ML-r2SCAN+rVV10 gives CuInCl4 [I-4] an electron band mass of 0.47 m_0.

ML-r2SCAN meta-GGA predicts that amorphous SiO2/HfO2 with an oxide layer of 50% Mg and 50% Tm (remark: a learned potential made the glass; this method failed a lab check; the HfO2 is largely crystalline) has a threshold voltage shift of -0.286 V.